Estimated by a model fitted to DFT

Co2FeAl (100)/Ti3InN (100) junction
functional: estimated r2SCAN+rVV10
work of separation: 5.53 J/m²

Pd3Te2 (021)/tetragonal molybdenum dioxide (101) junction
functional: estimated r2SCAN+rVV10
work of separation: 1.53 J/m²

copper cadmium germanium selenide (103)/ruthenium diphosphide (010) junction
functional: estimated r2SCAN+rVV10
work of separation: 1.03 J/m²

VNi3 (112)/hafnium diboride (10-11) junction
functional: estimated r2SCAN+rVV10
work of separation: 4.84 J/m²

hafnium (0001)/YAg (100) junction
functional: estimated r2SCAN+rVV10
work of separation: 2.76 J/m²

Nb2Se3 (10-1)/SrZnF4 (101) junction
functional: estimated r2SCAN+rVV10
remark: this method failed a lab check: work of separation
work of separation: 0.69 J/m²

P6222 TaGe2(10-10) on P63/mmc Cr2AlC(0001)
functional: estimated r2SCAN+rVV10
work of separation: 4.13 J/m²

hexagonal lanthanum (0001)/TaNi2 (001) junction
functional: estimated r2SCAN+rVV10
work of separation: 3.57 J/m²

copper (100)/dimolybdenum carbide (010) junction
functional: estimated r2SCAN+rVV10
work of separation: 3.5 J/m²

copper diselenide (010)/zirconium disilicide (021) junction
functional: estimated r2SCAN+rVV10
work of separation: 1.17 J/m²

Co2MnAl (110)/niobium gallium carbide (0001) junction
functional: estimated r2SCAN+rVV10
work of separation: 4.76 J/m²

Pt3Si (11-1)/titanium dioxide (101) (P4_2/mnm) junction
functional: estimated r2SCAN+rVV10
remark: this method failed a lab check: work of separation
work of separation: 1.69 J/m²

PdHg (110)/PtCoO2 (0001) junction
functional: estimated r2SCAN+rVV10
work of separation: 3.8 J/m²

Pm-3n V3Sb(100) on P63/mmc Re(10-11)
functional: estimated r2SCAN+rVV10
work of separation: 5.18 J/m²

monoclinic hafnium oxide (111)/strontium disulfide (001) junction
functional: estimated r2SCAN+rVV10
work of separation: 0.82 J/m²

P42/mnm MoO2(101) on P21 Te2O5(001)
functional: estimated r2SCAN+rVV10
remark: this method failed a lab check: work of separation
work of separation: 1.65 J/m²